compound & space group & system & method & remark & (1+/0) defect level above the top of the valence band [eV] \\
\hline
BaZrO3 & I4/mcm, No. 140 & Mg(Ba) & ML-r2SCAN with HSE06 band edges & further charges may be stable & 0.7 \\
Bi7TaSi8O28 & P1, No. 1 & Bi(i) & ML-HSE06 & further charges may be stable & 1.3 \\
MgGeO3 & R-3, No. 148 & Zn(Mg) & ML-r2SCAN with HSE06 band edges & further charges may be stable & 1.1 \\
ZnSb2O6 & P42/mnm & Ni on O's site & ML-HSE06 & further charges may be stable & 2.4 \\
Li3SbO4 & P2/c, No. 13 & Se(Sb) & ML-DD-RSH-CAM & further charges may be stable & 4.3 \\
monoclinic BaSi2O5 & - & Cl(O) & ML-HSE06 & further charges may be stable & 5.1 \\
Y2Mo3O12 & Pba2, No. 32 & O(i) & ML-r2SCAN with HSE06 band edges & further charges may be stable & 1.4 \\
C15H20O4S & P-1, No. 2 & V(O) & ML-HSE06 & further charges may be stable & 0.3 \\
NaTaB2O6 & Pmn21, No. 31 & Na(i) & ML-r2SCAN with HSE06 band edges & further charges may be stable & 4.7 \\
PrSiS3 & P21/c & S on Si's site & ML-HSE06 & further charges may be stable; 4f levels left out & 0.9 \\
HgCdTe2 & P-4m2, No. 115 & H(i) & ML-r2SCAN+rVV10 with HSE06 band edges & further charges may be stable & 0.7 \\
Ba2SrTeO6 & R-3, No. 148 & H(O) & ML-r2SCAN with HSE06 band edges & further charges may be stable & 3.6 \\